Rough figures, taken from calculations and perturbed at random

α-Al2O3, Ge_{Al}-F_{O} pair by approximate DFT-HSE06 (remark: some electrons of F_O–Ge_Al(-3) may be the host's own) → (0/-3) thermodynamic transition level above the valence band edge 7.32 eV
o-HfO2 in Pca21, Sc_{Hf}-Al_{Hf} pair by approximate DFT-HSE06 (remark: the host may rearrange around Al_Hf–Sc_Hf(0)) → (0/-2) thermodynamic transition level above the valence band edge 1.62 eV